According to ML-r2SCAN+rVV10, amorphous 46Ta2O5·36.5TiO2·17.5GeO2 (remark: a learned potential made the glass) has an elastic modulus of 92 GPa. According to ML-r2SCAN+rVV10, amorphous Ga51In42Al7 oxide (remark: a learned potential made the glass) has an elastic modulus of 113 GPa. At the ML-r2SCAN+rVV10 level, amorphous B32Hf31Si26Zr11 oxide (remark: a learned potential made the glass) shows an elastic modulus of 79 GPa. At the ML-r2SCAN level, amorphous Fe59Hf20B21 (remark: a learned potential made the glass; the modulus is about 15% above a fully relaxed glass's) shows an elastic modulus of 152 GPa. At the ML-r2SCAN+rVV10 level, amorphous 55.6Al2O3·15.4Lu2O3·29.1CaO (remark: a learned potential made the glass) shows an elastic modulus of 116 GPa. At the ML-r2SCAN+rVV10 level, amorphous Si11C84H5 (at.%, density 2.959 g/cm³) (remark: a learned potential made the glass) shows an elastic modulus of 470 GPa. According to ML-r2SCAN+rVV10, amorphous Fe53Si28Mg19 oxide (remark: a learned potential made the glass) has an elastic modulus of 90 GPa. At the ML-r2SCAN+rVV10 level, amorphous Si0.61Zr0.39O1.742N0.172 (remark: a learned potential made the glass) shows an elastic modulus of 91 GPa. At the ML-r2SCAN+rVV10 level, amorphous 78.6In2O3·21.4BaO (remark: a learned potential made the glass) shows an elastic modulus of 93 GPa. According to ML-r2SCAN, amorphous Fe55Hf20P25 (remark: a learned potential made the glass; the modulus is about 15% above a fully relaxed glass's) has an elastic modulus of 144 GPa. According to ML-r2SCAN+rVV10, amorphous Zn60Ga35Si5 oxide (remark: a learned potential made the glass) has an elastic modulus of 93 GPa. At the ML-r2SCAN+rVV10 level, amorphous 72.9SnO2·10.5In2O3·8.8ZnO·7.7WO3 (remark: a learned potential made the glass) shows an elastic modulus of 116 GPa.